According to ML-r2SCAN, CoPt6Zn5 [Immm, No. 71] has a plasma frequency of 5.0 eV. According to ML-r2SCAN, Co2FeGa [P4/mmm, No. 123] has a plasma frequency of 4.8 eV.